Estimated by a model fitted to DFT

1. HfN(100) on Ca$_3$PN(100): estimated r2SCAN+rVV10 (remark: this method failed a lab check: work of separation) interface separation energy 1.81 J/m2
2. Al(001) bonded to Nb$_2$O$_5$(110) (B-type pentoxide structure): estimated r2SCAN+rVV10 (remark: this method failed a lab check: a work of adhesion's change between two substrates) work of interfacial separation per unit area 1.26 J/m2
3. Ti$_2$O(0001) on YPO$_4$(110): estimated r2SCAN+rVV10 (remark: this method failed a lab check: work of separation) interface separation energy 2.05 J/m2
4. MgTe$_2$(100) on MgS(100): estimated r2SCAN+rVV10 interface separation energy 0.34 J/m2
5. Cmcm YSi(001) on P63/mmc Mg(0001): estimated r2SCAN+rVV10 interface separation energy 1.43 J/m2
6. K(110) on Ru(0001): estimated r2SCAN+rVV10 interface separation energy 1.21 J/m2
7. NiAl(110) on MoO2(010) (tugarinovite structure): estimated r2SCAN+rVV10 (remark: this method has passed no lab check, and failed one on pairs that react) work of interfacial separation per unit area 1.2 J/m2
8. LaZn(110) on PdHg(111): estimated r2SCAN+rVV10 interface separation energy 2.75 J/m2